Estimated by a model fitted to DFT

Formula & Space group & Case & Method & Remark & Result \\
\hline
α-Al2O3 & - & Ta substituting for Al adjacent to Ga at a site normally held by Al & ML-HSE06 & shallow levels aren't counted & energy of the 0/-1 transition below the conduction band bottom 1.35 eV \\
BN & F-43m & mobile interstitial Au carrying total charge -1, zinc-blende & ML-estimated r2SCAN & - & migration barrier 2.67 eV \\
diamond cubic Si & Fd-3m & Au on Si's site next to Cr on Si's site & estimated HSE06 & shallow levels aren't counted & 0/-1 level, VBM-referenced 0.75 eV \\
baddeleyite (ZrO2) & - & nearest-neighbor pair of yttrium on the zirconium site and a barium atom occupying a zirconium site & ML-HSE06 & shallow levels aren't counted & transition level above valence band (+2/+1) 0.31 eV \\
Hf0.5Zr0.5O2 in hafnia's polar orthorhombic form, with Hf and Zr in alternate (001) planes & - & nearest-neighbour configuration of a single Li interstitial and an interstitial Co atom & ML-predicted HSE06 & shallow levels aren't counted & ε(+5/+4) − E_V 0.63 eV \\
zinc-blende InP & - & Be_In-C_P complex & surrogate HSE06 & - & binding energy (positive if they attract) (Be_In(-1) + C_P(-1) → Be_In–C_P(-2)) -0.63 eV \\
diamond-cubic Ge & Fd-3m & complex of a vacant Ge site and an extra, interstitial Cu atom & surrogate HSE06 & - & binding energy with the Fermi level at the conduction band's bottom 1.71 eV \\
α-quartz SiO2 & - & Be interstitial beside substitutional Ge on the Si sublattice & ML-estimated HSE06 & - & binding energy (positive if they attract) (Fermi level at the valence band's top) 0.1 eV \\
β-Ga2O3 & C2/m & B_Ga-C_O pair & ML-predicted HSE06 & shallow levels aren't counted & location of ε(+2/0) above the valence band edge 2.78 eV \\
polar orthorhombic HfO2 & - & Cu_i defect in the first coordination shell of Si occupying one Hf site & surrogate HSE06 & - & fixed-charge binding energy (q = +3) 0.97 eV \\
2H-WSe2 & P63/mmc & Be_i defect directly beside Nb on the W sublattice & ML-estimated HSE06 & - & binding energy when E_F lies at the valence band's top 1 eV \\
alpha-quartz GeO2 & - & substitutional C on the O site directly beside a single Li interstitial & surrogate HSE06 & shallow levels aren't counted & ε(0/-1) − E_V 3.56 eV \\
bixbyite In2O3 & - & +2 state of In-site Fe with an adjacent In vacancy & surrogate HSE06 & - & kinetic barrier to long-range diffusion 2.75 eV \\
zinc-blende SiGe & - & B on Ge's site next to Mn on Si's site, an ordered alloy & estimated HSE06 & - & complex binding energy, B_Ge(-1) + Mn_Si(0) → B_Ge–Mn_Si(-1) 0.22 eV \\
wurtzite BeO & - & substitutional Na on the Be sublattice next to a V_O vacancy & ML-HSE06 & - & binding energy at E_F = the conduction band's bottom -1.01 eV \\
wurtzite AlN & - & Fe_Al-Sc_Al pair & surrogate HSE06 & shallow levels aren't counted & +1/0 thermodynamic level below the CBM 5.11 eV \\